Learned estimates of DFT results for possibly hypothetical materials (not simulated directly):

ML-r²SCAN+rVV10 run on Ra4GeTe3Se2 (space group Pm, #6) finished: 13 component of the elastic stiffness tensor in Voigt notation = 22 GPa
ML-r²SCAN run on Fe5GaB2 (space group I4/mcm) finished: 13 component of the elastic stiffness tensor in Voigt notation = 137 GPa
ML-r²SCAN+rVV10 and r²SCAN run on SSnTe2 (space group R3m, #160) finished: 13 component of the elastic stiffness tensor in Voigt notation = 16 GPa
ML-r²SCAN run on GaPtF6 (space group P-1, #2) finished: 13 component of the elastic stiffness tensor in Voigt notation = 40 GPa
ML-r²SCAN run on PdY2P (space group Cmcm, #63) finished: 13 component of the elastic stiffness tensor in Voigt notation = 69 GPa
ML-r²SCAN run on SnZnNb4 (space group P4/mcc, #124) finished: 13 component of the elastic stiffness tensor in Voigt notation = 115 GPa
ML-r²SCAN run on RhSrGe2 (space group Cmcm, #63) finished: 13 component of the elastic stiffness tensor in Voigt notation = 64 GPa
ML-r²SCAN run on IrPt2Sn4 (space group R-3m) finished: 13 component of the elastic stiffness tensor in Voigt notation = 91 GPa
ML-r²SCAN+rVV10 run on Au12Tl2Li4Se3S6 (space group P3m1, #156) finished: 13 component of the elastic stiffness tensor in Voigt notation = 26 GPa
ML-r²SCAN+rVV10 run on Tb7RhI12 (space group R-3) finished: 13 component of the elastic stiffness tensor in Voigt notation = 10 GPa
ML-r²SCAN run on Li2MnN4H8 (space group P2_1/c, #14) finished: 13 component of the elastic stiffness tensor in Voigt notation = 14 GPa
ML-r²SCAN run on Ti6Mn3Sb2As2 (space group Pnma) finished: 13 component of the elastic stiffness tensor in Voigt notation = 55 GPa
ML-r²SCAN+rVV10 run on ZrSb3Se8 (space group R-3m, #166) finished: 13 component of the elastic stiffness tensor in Voigt notation = 14 GPa
ML-r²SCAN run on La2CuGa10 (space group I4/mmm) finished: 13 component of the elastic stiffness tensor in Voigt notation = 54 GPa
ML-r²SCAN run on Mn3W2Si (space group R-3m, #166) finished: 13 component of the elastic stiffness tensor in Voigt notation = 125 GPa
ML-r²SCAN run on Ga4Co2Ba3 (space group P-6m2, #187) finished: 13 component of the elastic stiffness tensor in Voigt notation = 24 GPa
ML-r²SCAN run on Al3ZrY5Si6 (space group Cmmm, #65) finished: 13 component of the elastic stiffness tensor in Voigt notation = 54 GPa
ML-r²SCAN+U run on Mg3PO4 (space group Cmmm, #65) finished: 13 component of the elastic stiffness tensor in Voigt notation = 74 GPa
ML-r²SCAN and HSE06 run on Lu2Ge2O7 (space group P41212) finished: 13 component of the elastic stiffness tensor in Voigt notation = 102 GPa
ML-r²SCAN run on LaCoNiB2 (space group I-4m2) finished: 13 component of the elastic stiffness tensor in Voigt notation = 84 GPa
ML-r²SCAN run on RhSc2Ge (space group P2_1/m, #11) finished: 13 component of the elastic stiffness tensor in Voigt notation = 75 GPa
ML-r²SCAN run on Be3MgLa2Ge2N2 (space group I-4m2, #119) finished: 13 component of the elastic stiffness tensor in Voigt notation = 55 GPa
ML-r²SCAN run on LaNa2 (space group P63/mmc) finished: 13 component of the elastic stiffness tensor in Voigt notation = 3 GPa
ML-r²SCAN run on GaMnIrAs2 (space group I-4m2) finished: 13 component of the elastic stiffness tensor in Voigt notation = 72 GPa
ML-r²SCAN run on Fe2VCeH2O8 (space group P-1, #2) finished: 13 component of the elastic stiffness tensor in Voigt notation = 64 GPa
ML-r²SCAN run on Ir5Sn3NiTi5Y3 (space group P1, #1) finished: 13 component of the elastic stiffness tensor in Voigt notation = 109 GPa
ML-r²SCAN run on Na4U3Mo3O20 (space group P1) finished: 13 component of the elastic stiffness tensor in Voigt notation = 26 GPa
ML-r²SCAN run on Y9Ge3C2 (space group P-3m1, #164) finished: 13 component of the elastic stiffness tensor in Voigt notation = 37 GPa
ML-r²SCAN+rVV10 run on Bi2OSe2 (space group P4/nmm, #129) finished: 13 component of the elastic stiffness tensor in Voigt notation = 30 GPa
ML-r²SCAN run on V2AlO6 (space group P321, #150) finished: 13 component of the elastic stiffness tensor in Voigt notation = 158 GPa
ML-r²SCAN run on CaONi4Si2 (space group P-6m2, #187) finished: 13 component of the elastic stiffness tensor in Voigt notation = 76 GPa
ML-r²SCAN run on Ti8Zr3Hf4N15 (space group P4/mmm, #123) finished: 13 component of the elastic stiffness tensor in Voigt notation = 154 GPa